## monoclinic Ca2 Ga3 Mg1 in No. 8
ML-r2SCAN results
ħω_p: 3.5 eV

## monoclinic Ba12 Pt6 Sr1 Zn1 in No. 12
ML-r2SCAN+rVV10 results
ħω_p: 1.8 eV

## rhombohedral ordered Hf0.25Zr0.75V2 in No. 160
ML-r2SCAN results
ħω_p: 2.6 eV

## monoclinic Ba4 In8 La7 Sc1 Sr7 Y1 in No. 12
ML-r2SCAN results
ħω_p: 1.3 eV

## tetragonal Ag1 Sb2 Sc1 in No. 129
ML-r2SCAN results
ħω_p: 4.5 eV

## rhombohedral Co2 Cr1 S6 V1 in No. 146
ML-r2SCAN+rVV10 results
ħω_p: 0.8 eV

## Er2Ni2Ga in Immm
ML-r2SCAN, from the Fermi surface results
mean plasma energy ħω_p: 4.0 eV

## rhombohedral In1 Mg1 Pd1 Sc5 Zr1 in No. 166
ML-r2SCAN results
ħω_p: 2.1 eV

## monoclinic Cu1 La2 O6 Rh1 in No. 5
ML-r2SCAN+U results
ħω_p: 0.5 eV

## MgTiAgAu in F-43m
ML-r2SCAN results
ħω_p: 3.7 eV

## hexagonal Ni3 Ta2 Zn1 in No. 194
ML-r2SCAN results
ħω_p: 3.3 eV

## tetragonal Ca1 Ni6 Sc1 in No. 123
ML-r2SCAN results
ħω_p: 3.6 eV